Machine-learning estimates, not calculations

ML-r2SCAN predicts that Cr atom at an interstitial site, q = 0 in orthorhombic Si2N2O has an activation energy for migration of 0.51 eV. ML-HSE06 gives the nearest-neighbour configuration of the P-on-C substitution and the Pt-on-Si substitution in 4H-SiC (remark: shallow levels aren't counted) a E(-1/-2) − E_VBM of 2.61 eV. surrogate DFT-HSE06 predicts that a pair made of Hf-site Sr and an interstitial vanadium atom in orthorhombic HfO2 (Pca2_1) has a binding energy (positive means attraction) for neutral pair from neutral constituents of 6.3 eV. ML-predicted HSE06 predicts that the Li_Sr-Te_O pair in tetragonal SrTiO3 (remark: shallow levels aren't counted) has a +6/+5 charge-state transition energy above the VBM of 0.31 eV. estimated HSE06 gives a Fe_i interstitial beside niobium on the zirconium site in monoclinic ZrO2 (remark: shallow levels aren't counted) an energy of the -1/-2 transition above the valence band top of 5.19 eV. ML-estimated r2SCAN predicts that W in interstitial configuration with charge +6 in Al2O3 (θ-phase) has a migration enthalpy of 2.5 eV. estimated HSE06 gives a complex of an Al atom occupying a Ga site and an extra, interstitial Co atom in wurtzite GaN (P63mc) a pair binding energy for a Fermi level at the conduction band's bottom of 0 eV. ML-HSE06 gives the V_P-Cl_i complex in cubic InP (F-43m) (remark: shallow levels aren't counted) a ε(+2/0) − E_V of 0.63 eV.